Surrogate-model predictions

ML-r2SCAN+rVV10 predicts that P63mc BeO(10-10) on I41/amd NbBO4(110) has a work of separation of 0.54 J/m².
ML-r2SCAN+rVV10 gives hexagonal CdS(101̄0) on top of rhombohedral AgScO₂(011̄2) a work of separation of 0.95 J/m².
ML-r2SCAN+rVV10 predicts that HfSi(111) (FeB structure) with a Zr(0001) overlayer (remark: this method has passed no lab check, and failed one on pairs that react) has a work of separation of 3.56 J/m².
ML-r2SCAN+rVV10 gives bcc Mo(110) on top of orthorhombic W₂C(111) a work of separation of 5.05 J/m².
ML-r2SCAN+rVV10 predicts that hexagonal SrPd₅(0001) on top of hexagonal MoTe₂(0001) (remark: this method failed a lab check: work of separation) has a work of separation of 1.58 J/m².
ML-r2SCAN+rVV10 predicts that Fm-3m ThGe(100) on P-62m Pd2Ge(10-10) has a work of separation of 2.52 J/m².
ML-r2SCAN+rVV10 gives Fm-3m Pb(100) on Cmcm HfGe2(010) a work of separation of 1.33 J/m².
ML-r2SCAN+rVV10 gives I41/amd YVO4(110) on F-43m CuI(110) a work of separation of 0.31 J/m².
ML-r2SCAN+rVV10 predicts that anti-ThCr2Si2-type Gd₂BiO₂(103) on top of rock-salt KF(100) (remark: this method failed a lab check: work of separation) has a work of separation of 0.56 J/m².
ML-r2SCAN+rVV10 gives hexagonal Ti₅Si₃(101̄0) on top of rhombohedral IrF₃(101̄4) (remark: this method failed a lab check: work of separation) a work of separation of 5.31 J/m².
ML-r2SCAN+rVV10 gives cubic LaSe(100) on top of rhombohedral ZrCl₂(0001) (remark: this method failed a lab check: work of separation) a work of separation of 0.34 J/m².
ML-r2SCAN+rVV10 predicts that tetragonal Nb₃Si₂(111) on top of rutile IrO₂(100) has a work of separation of 4.65 J/m².
ML-r2SCAN+rVV10 predicts that hexagonal MoC(101̄0) on top of rhombohedral RbLuSe₂(112̄0) (remark: this method failed a lab check: work of separation) has a work of separation of 0.96 J/m².
ML-r2SCAN+rVV10 gives orthorhombic TiGe₂(010) on top of trigonal BaMg₂Bi₂(0001) (remark: this method failed a lab check: work of separation) a work of separation of 1.25 J/m².
ML-r2SCAN+rVV10 predicts that SiC(101̄0) (4H structure) with an Os(0001) overlayer (remark: this method failed its lab check) has a work of separation of 3.39 J/m².
ML-r2SCAN+rVV10 predicts that tetragonal SnO₂(100) on top of orthorhombic YAlO₃(100) has a work of separation of 1.44 J/m².